Estimated by a model fitted to DFT

Within ML-predicted HSE06, Si substituting for Ga directly beside Sb on the Ga sublattice in β-Ga2O3 (remark: shallow levels aren't counted) is found to have a +3/+1 transition level relative to the CBM (downward) of 1.13 eV.